Machine-learning estimates, not calculations

Compound; Symmetry; System; Method; Remark; Result
bixbyite Y2O3; -; empty O lattice site immediately neighbouring interstitial Fe; surrogate HSE06; -; binding energy of the neutral pair 0.65 eV
monoclinic ZrO2; P21/c; Na_i defect in the first coordination shell of Sc occupying one Zr site; ML-estimated HSE06; shallow levels aren't counted; +1/0 level relative to the VBM 0.4 eV
ZnO; P63mc; Zr_Zn + V_Zn complex with charge 0, wurtzite; ML-HSE06; -; activation energy for migration 1.69 eV
ferroelectric orthorhombic HfO2; -; V_Hf-Na_i pair; ML-estimated HSE06; shallow levels aren't counted; (-1/-3) level measured from the valence band maximum 1.74 eV
3C-SiC; -; Mo on interstitial sites [+4]; ML-predicted r2SCAN; -; long-range migration barrier 3.24 eV
α-Al2O3; -; Te_O with a neighbouring V_O [-2]; ML-predicted HSE06; -; energy barrier for diffusion (excluding formation) 5.25 eV
hexagonal GaN; -; Ba replacing a Ga atom next to C in place of one Ga atom; estimated HSE06; -; binding energy (positive if they attract) (Ba_Ga(-1) + C_Ga(+1) → Ba_Ga–C_Ga(0)) 1.59 eV
zinc-blende AlAs; -; Ba at a site normally held by Al and Ca substituting for Al on neighbouring sites; ML-HSE06; -; neutral complex dissociation energy 0.73 eV
zinc-blende ZnS; -; Pt interstitial carrying total charge +1; ML-HSE06; -; rate-limiting migration barrier 0.56 eV
CdTe; -; mobile interstitial Pt carrying total charge 0, zinc-blende; estimated HSE06; -; kinetic barrier to long-range diffusion 0.72 eV
SiO2; -; +3 state of interstitial N atoms, α-quartz; surrogate r2SCAN; -; migration barrier 1.19 eV
rutile GeO2; -; Ga-on-Ge substitution next to one Mg atom in place of a host Ge atom; surrogate HSE06; -; stabilization energy of the pair in Ga_Ge(0) + Mg_Ge(+1) → Ga_Ge–Mg_Ge(+1) 0.73 eV